Estimated by a model fitted to DFT

cubic Ir (100)/orthorhombic YGe (001) interface
functional: ML-r²SCAN+rVV10
ideal work of separation: 4.1 J m⁻²

rhombohedral Al$_{4}$C$_{3}$ (0001)/trigonal Se (10$\bar{1}$0) interface
functional: ML-r²SCAN+rVV10
ideal work of separation: 0.5 J m⁻²

P63/mmc PtSn(10-10) on I-42d CuGaSe2(110)
functional: ML-r²SCAN+rVV10
remark: this method failed a lab check: work of separation
ideal work of separation: 1.2 J m⁻²

Fm-3m SrCl2(111) on F-43m CdS(100)
functional: ML-r²SCAN+rVV10
ideal work of separation: 0.3 J m⁻²

fcc Ni (100)/rhombohedral YOF (0001) interface
functional: ML-r²SCAN+rVV10
remark: this method failed a lab check: work of separation
ideal work of separation: 0.6 J m⁻²

P63/mcm Zr5Al3C(10-11) on Im-3m V(110)
functional: ML-r²SCAN+rVV10
ideal work of separation: 3.8 J m⁻²

rhombohedral NiS (11$\bar{2}$0)/hexagonal WB$_{2}$ (10$\bar{1}$2) interface
functional: ML-r²SCAN+rVV10
ideal work of separation: 2.3 J m⁻²

Im-3m Ta(111) on P63mc AlN(10-10)
functional: ML-r²SCAN+rVV10
remark: this method failed a lab check: work of separation
ideal work of separation: 2.7 J m⁻²

orthorhombic Ti$_{6}$Ge$_{5}$ (011)/orthorhombic GeSe (100) interface
functional: ML-r²SCAN+rVV10
remark: this method failed a lab check: work of separation
ideal work of separation: 1.9 J m⁻²

tetragonal WSi$_{2}$ (001)/hexagonal Ta$_{4}$AlC$_{3}$ (0001) interface
functional: ML-r²SCAN+rVV10
ideal work of separation: 4.5 J m⁻²

rutile IrO$_{2}$ (100)/tetragonal CoPt (001) interface
functional: ML-r²SCAN+rVV10
ideal work of separation: 3.6 J m⁻²

P63/m Nb3Te4(10-10) on Pnma YAlO3(001)
functional: ML-r²SCAN+rVV10
remark: this method failed a lab check: work of separation
ideal work of separation: 1.1 J m⁻²

C2/m TaSb2(20-1) on P63/mmc Tm(0001)
functional: ML-r²SCAN+rVV10
ideal work of separation: 2.7 J m⁻²

fcc Pd (110)/perovskite GdScO$_{3}$ (100) interface
functional: ML-r²SCAN+rVV10
remark: this method failed a lab check: work of separation
ideal work of separation: 2 J m⁻²

CuAu (101) coating on WB (110) (α-MoB type)
functional: ML-r²SCAN+rVV10
remark: this method has passed no lab check, and failed one on pairs that react
ideal work of separation: 2.7 J m⁻²

Pm-3m HfRu(100) on I4/mmm Pt2Si(100)
functional: ML-r²SCAN+rVV10
ideal work of separation: 4.5 J m⁻²